# ML estimates for known or invented materials

When Mg15ZrSi16O48 (space group No. 35) is calculated with ML-r2SCAN, the predicted ∂Eg/∂(ln V) is -0.98 eV. We ran ML-r²SCAN+rVV10 on C4H4Br2CuN8O6 (space group No. 14) and found that its predicted ∂Eg/∂(ln V) is 0.29 eV. When Gd6Al10NiPt3O32 (space group No. 230) is calculated with ML-r²SCAN+rVV10, the predicted ∂Eg/∂(ln V) is -2.25 eV. When HgTaO3 (space group P-4n2) is calculated with ML-r2SCAN, the predicted ∂Eg/∂(ln V) is -0.17 eV. We ran ML-r²SCAN+U on Sb2CaCoV2F14 (space group No. 15) and found that its predicted ∂Eg/∂(ln V) is 0.41 eV. When PbMg2Ta2O8 (space group No. 142) is calculated with ML-r2SCAN, the predicted ∂Eg/∂(ln V) is 2.09 eV. When LiCd5FeP7O25 (space group No. 2) is calculated with ML-r²SCAN+U, the predicted ∂Eg/∂(ln V) is -0.35 eV. When Ba2InAlSe5 (space group No. 2) is calculated with ML-r²SCAN+rVV10, the predicted ∂Eg/∂(ln V) is 0.43 eV. We ran ML-r²SCAN+U on C7H4AgBrO3 (space group No. 14) and found that its predicted ∂Eg/∂(ln V) is 1.35 eV. When Sr2CuO2F (space group No. 166) is calculated with ML-r2SCAN, the predicted ∂Eg/∂(ln V) is -1.11 eV. We ran ML-r²SCAN+rVV10 on Sb2SSe2 (space group No. 166) and found that its predicted ∂Eg/∂(ln V) is 5.10 eV. When ZnErVO4 (space group No. 12) is calculated with ML-r²SCAN+U (remark: 4f levels left out), the predicted ∂Eg/∂(ln V) is 1.17 eV.